* bilayer CaHBr: ML-r2SCAN+rVV10 (remark: this method failed a lab check) work of adhesion (Wad) 0.278 J m-2
* single-layer BiOBr supported on PtTe₂: ML-r2SCAN+rVV10 energy per unit area to separate the interface into unrelaxed slabs 0.22 J m-2
* Zr₆FeAl₂/CdSe(0001): ML-r²SCAN energy per unit interface area -0.70 J m-2
* BiCu₄Ga₃Cd₃ZnLa₂₀ [Fmmm]: ML-r²SCAN K0 41.4 GPa
* Th₄CRh₃ [R3̄m]: ML-r²SCAN K0 117 GPa
* AgSbO₃/LaScO₃ heterostructure on a (001) LaGaO₃ substrate: an ML model of a dielectric-dependent hybrid+SOC (remark: this method failed a lab check) conduction-band edge of LaScO₃ above that of AgSbO₃ 3.95 eV
* Ta3Mn8Ga [Cmmm]: ML-r²SCAN formation energy from the elements -0.03 eV/atom
* Ia-3 Sc2O3(110) on Fm-3m Ca(100): ML-r2SCAN+rVV10 (remark: this method failed a lab check) ideal work of separation (W_sep) 1.40 J m-2